{"formula": "Ba2Ra3Y10Te12Se8", "sg": "Pnma", "xc": "ML-r2SCAN+SOC", "conduction-band spin-splitting constant α [eV Å]": 0.000}
{"formula": "MgCr2W", "sg": "P4/mmm", "xc": "ML-DFT-r2SCAN", "minimum Drude plasma frequency over polarization directions [eV]": 1.5}
{"formula": "HfGa9NiW45", "sg": "P21", "xc": "ML-DFT-r2SCAN", "minimum plasma energy ħω_p [eV]": 2.9}
{"formula": "Tl2SrCl8", "sg": "C2/m", "xc": "ML-r2SCAN+rVV10", "energy separation between the two highest valence bands [eV]": 0.01}
{"formula": "Cu2Ru3Ge5", "sg": "Ibam", "xc": "ML-DFT-r2SCAN", "ρ·λ [×10⁻¹⁶ Ω m²]": 68}
{"formula": "Sc15Al12Cu2Pb", "sg": "P4/mmm", "xc": "ML-DFT-r2SCAN", "volume-specific absorption cross-section σ_abs/V of a small sphere in H₂O (400–700 nm) [μm²/μm³]": 15}
{"formula": "Hf3In2Te2SN2", "sg": "P4mm", "xc": "ML-r2SCAN+rVV10", "D(E_F) [per eV per atom]": 0.21}
{"formula": "Cd4SiSe6", "sg": "Cc", "xc": "ML-DFT-r2SCAN", "estimated hydrostatic deformation potential of the lowest direct gap (dE/d ln V) [eV]": -1.2}